Machine-learning estimates, not calculations

| compound | space group | case | functional | remark | result |
|---|---|---|---|---|---|
| hexagonal La₂O₃ | P3̄m1, no. 164 | As-on-O substitution paired with the vanadium interstitial | ML-HSE06 hybrid DFT | shallow levels aren't counted | (0/+1) donor level below the conduction band 1.87 eV |
| α-quartz SiO2 | - | As_Si-B_Si complex | ML-predicted HSE06 | - | fixed-charge binding energy for As_Si(+1) + B_Si(-1) → As_Si–B_Si(0) 1.44 eV |
| baddeleyite (ZrO2) | - | O interstitial beside N at an O site | ML-HSE06 | shallow levels aren't counted | transition level for +6/+5 relative to the VBM 0.03 eV |
| zinc-blende GaP | - | Ti on Ga's site next to Ti on Ga's site | ML-predicted HSE06 | shallow levels aren't counted | transition level for +2/+1 relative to the VBM 0.55 eV |